# Surrogate-model predictions for possibly hypothetical materials

With ML-r2SCAN+rVV10 with HSE06 band edges, we obtain for Pmmn Cu3Ge(001) on P-3m1 La2O3(0001) (remark: this method failed a lab check) an electron barrier of 2.42 eV. With ML-r²SCAN, we obtain for Na3Zn2Sn3Cl13 [Pm] an electronic permittivity of 3.28. Calculations on tetragonal Sr3Ti2O7 (001) with a rhombohedral YOF (0001) overlayer with ML-r2SCAN+rVV10 with HSE06 band edges yield a valence offset (film less substrate) of -2.32 eV. Calculations on two-layer Nb2PtSe6 with ML-r2SCAN+rVV10 (remark: this method failed a lab check) yield a work of separation of 0.354 J/m². With ML-r2SCAN+rVV10, we obtain for P4/mmm MnAl(001) on P63/mmc BN(0001) (remark: this method failed a lab check) a work of separation of 0.44 J/m². Calculations on Ca2InSbO6 [C2/m, no. 12] with ML-r²SCAN yield a shear modulus of 71 GPa. With ML-r²SCAN, we obtain for MnAl3Tl2Co2 [Pnma] an estimated band gap of 0.00 eV. Calculations on the (130) LaB11N12 surface [Pmc21, no. 26] with ML-r2SCAN+rVV10 yield an ionization energy of 5.03 eV.